Zr15Sc4Zn3Ag2RhPb (Amm2) by ML-r2SCAN → elastic shear modulus 41.8 GPa
InGa2AlO6 (Cm) by ML-r²SCAN+rVV10 → electron effective mass m* 0.30 m_0
Nb2FePdSn2 (I-42d) by ML-r2SCAN → enthalpy of formation -0.22 eV atom⁻¹
BaTeScAs2 (I-4m2) by ML-HSE06 → predicted bandgap energy 0.00 eV